- amorphous Ta75Hf17Ti8 oxide: ML-r²SCAN+rVV10 (remark: a learned potential made the glass) mean number of nearest neighbours around a cation 5.76
- Cs7Ta(SO4)6 [R-3]: ML-r2SCAN meta-GGA normal-incidence reflectivity from ε_∞ 0.0480